Chapter 3 focuses on Cs4Si(PO3)4, with an ML-estimated band gap of 6.9 eV.
Chapter 3 focuses on Ag2GeI4, with an ML-estimated elastic constant c11 of 17 GPa.
Chapter 3 focuses on Li0.1Na0.9KO, with an ML-estimated band gap of 3.3 eV.
Chapter 3 focuses on In0.03Yb0.97PO4, with an ML-estimated zero-frequency dielectric constant of 10.4.
Chapter 3 focuses on Hf3S4Br, with an ML-estimated room-temperature thermal conductivity of 7.7 W/(m K).
Chapter 3 focuses on Sr3PN, with an ML-estimated band gap of 1.4 eV.
Chapter 3 focuses on Zr6AlSiTe5, with an ML-estimated room-temperature thermal conductivity of 2.0 W/(m K).
Chapter 3 focuses on Cs2PtN2, with an ML-estimated highest optical mode frequency of 1043 cm⁻¹.
Chapter 3 focuses on Gd0.4P0.6, with an ML-estimated Debye characteristic temperature of 301 K.
Chapter 3 focuses on Sc6Al16Rh7, with an ML-estimated melting temperature of 1706 kelvin.
Chapter 3 focuses on ReGeTe, with an ML-estimated Debye characteristic temperature of 246 K.
Chapter 3 focuses on Ce2CsTlSe4 [Cmcm], with an ML-estimated band gap of 1.9 eV.